These calculated values have been blurred a little, so none is exact.

Using approximate r2SCAN, we find that the 3D migration energy barrier E_m for diffusion of interstitial Au in zinc-blende cadmium(II) telluride (F-43m, #216, +1 charge state) is about 0.58 eV.
The approximate r2SCAN+rVV10 number for the ideal work of separation of K-terminated KMgF3(001) (cubic perovskite structure) with a Ru(0001) overlayer (remark: this method failed a lab check: a work of adhesion's change between two substrates) is about 0.39 J m-2.
With exchange and correlation described by approximate r2SCAN, the upper bound for the barrier height of long-range 3-D migration for diffusion of interstitial N in monoclinic hafnium(IV) oxide (P21/c, #14, +3 charge state) is 2.75 eV.
Estimated ideal work of separation for GaAs(110) covered by PtCoO2(01-12) (remark: this method failed a lab check: work of separation) (approximate r2SCAN+rVV10): about 0.89 J m-2.
Entry for a Σ = 3 (111) boundary in molybdenum with the atom at its crowded site removed: approximate r2SCAN (VASP, on a learned potential's structure, cutoff ev: 450, grain ang: 16, mesh ang: 32, relaxed ang: 11, semicore: True) mean segregation energy ΔE_seg per point defect = -3.22 eV.
Our approximate HSE06 estimate of the pair binding energy (E_F = E_v + E_g/2, > 0 is attractive) for the B_{Ge}–Vac_{Ge} complex in alpha-germanium is about -0.26 eV.
In the approximate r2SCAN+rVV10 with HSE06 band edges description of monolayer SiH stacked on monolayer WSTe (remark: this method failed a lab check: barrier for holes), the ΔE_v (WSTe relative to SiH) is about 1.1 eV.
With the approximate r2SCAN+rVV10 functional, the ideal work of separation for I4/mcm KN3(100) on I41/a NbO2(100) works out to about 0.9 J m-2.
Note on In substituting for Ge in plane 2 (site 1, 4 Ge neighbors) at the a-Ni0.50Ge0.50/Ge interface, sample 1: dopant segregation energy referenced to the bulk with approximate r2SCAN (VASP, relaxed, spin orbit: False) is about 0.17 eV.
